Estimated by a model fitted to DFT

{"formula": "hcp Os(101̄0)/orthorhombic Ca₃GeO(121) interface", "xc": "surrogate r2SCAN+rVV10", "remark": "this method failed a lab check: work of separation", "work of separation per unit area [J m⁻²]": 2.17}
{"formula": "cubic SrPd₂(100)/cubic MgAg(111) interface", "xc": "surrogate r2SCAN+rVV10", "work of separation per unit area [J m⁻²]": 2.42}
{"formula": "I4/mmm Y2BiO2(101) on Fm-3m ZrN(100)", "xc": "surrogate r2SCAN+rVV10", "work of separation per unit area [J m⁻²]": 1.25}
{"formula": "tetragonal Sr₂Nb₅O₉(001)/fcc Au(110) interface", "xc": "surrogate r2SCAN+rVV10", "work of separation per unit area [J m⁻²]": 1.8}
{"formula": "tetragonal CoPt(101)/tetragonal W₂B(101) interface", "xc": "surrogate r2SCAN+rVV10", "work of separation per unit area [J m⁻²]": 4.42}
{"formula": "tetragonal Ga₂AsP(100) [zincblende (110)]/orthorhombic Ca₃SiO(100) interface", "xc": "surrogate r2SCAN+rVV10", "work of separation per unit area [J m⁻²]": 1.42}
{"formula": "P2/c YTaO4(001) on Pnnm OsP2(101)", "xc": "surrogate r2SCAN+rVV10", "work of separation per unit area [J m⁻²]": 1.02}
{"formula": "hexagonal LaGa₂(0001)/hexagonal LaZn₅(0001) interface", "xc": "surrogate r2SCAN+rVV10", "work of separation per unit area [J m⁻²]": 2.4}
{"formula": "bcc V(110)/monoclinic BiO₂(111̄) interface", "xc": "surrogate r2SCAN+rVV10", "remark": "this method failed a lab check: work of separation", "work of separation per unit area [J m⁻²]": 5.71}
{"formula": "MAX-phase Ti₂GaN(0001)/hexagonal Sm(0001) interface", "xc": "surrogate r2SCAN+rVV10", "work of separation per unit area [J m⁻²]": 3.11}
{"formula": "hcp Er(101̄0)/rhombohedral NaScO₂(101̄1) interface", "xc": "surrogate r2SCAN+rVV10", "remark": "this method failed a lab check: work of separation", "work of separation per unit area [J m⁻²]": 1.52}
{"formula": "cubic ThN(100)/cubic La₂Hf₂O₇(110) interface", "xc": "surrogate r2SCAN+rVV10", "remark": "this method failed a lab check: work of separation", "work of separation per unit area [J m⁻²]": 1.55}
{"formula": "Cd(0001) in contact with V-terminated A15-structured V₃Si(001)", "xc": "surrogate r2SCAN+rVV10", "remark": "this method has passed no lab check, and failed one on pairs that react", "interface separation energy [J m⁻²]": 2.25}
{"formula": "tetragonal V₅Si₃(100)/tetragonal Ti₂N(111) interface", "xc": "surrogate r2SCAN+rVV10", "work of separation per unit area [J m⁻²]": 4.16}
{"formula": "Fm-3m CoSi2(111) on Pm-3m FeRh(110)", "xc": "surrogate r2SCAN+rVV10", "work of separation per unit area [J m⁻²]": 3.61}
{"formula": "Pnma Nb2C(011) on P4/mmm FeNi(001)", "xc": "surrogate r2SCAN+rVV10", "work of separation per unit area [J m⁻²]": 3.74}
{"formula": "Al₃Sc(111) in contact with fluorite-structured NiSi₂(111)", "xc": "surrogate r2SCAN+rVV10", "remark": "this method has passed no lab check, and failed one on pairs that react", "interface separation energy [J m⁻²]": 2.16}
{"formula": "Ce(111) in contact with B-terminated aluminium diboride-structured TiB₂(0001)", "xc": "surrogate r2SCAN+rVV10", "remark": "this method has passed no lab check, and failed one on pairs that react", "interface separation energy [J m⁻²]": 4.98}
{"formula": "trigonal Mg₄Ta₂O₉(0001)/zinc-blende ZnTe(111)A interface", "xc": "surrogate r2SCAN+rVV10", "work of separation per unit area [J m⁻²]": 0.62}
{"formula": "hexagonal Hf(101̄0)/tetragonal GeO₂(100) interface", "xc": "surrogate r2SCAN+rVV10", "remark": "this method failed a lab check: work of separation", "work of separation per unit area [J m⁻²]": 5.5}
{"formula": "SnSe(100) [Pnma]/rhombohedral BaTiF₆(112̄0) interface", "xc": "surrogate r2SCAN+rVV10", "work of separation per unit area [J m⁻²]": 0.23}
{"formula": "Y(0001) on Ta2O5(110) (B-type pentoxide structure)", "xc": "surrogate r2SCAN+rVV10", "remark": "this method failed a lab check: a work of adhesion's change between two substrates", "interface separation energy [J m⁻²]": 2.63}
{"formula": "columbite MgNb₂O₆(100)/orthorhombic FeP₂(010) interface", "xc": "surrogate r2SCAN+rVV10", "work of separation per unit area [J m⁻²]": 0.59}
{"formula": "tetragonal MnGa(001)/tetragonal BaTiO₃(100) interface", "xc": "surrogate r2SCAN+rVV10", "remark": "this method failed a lab check: work of separation", "work of separation per unit area [J m⁻²]": 2.58}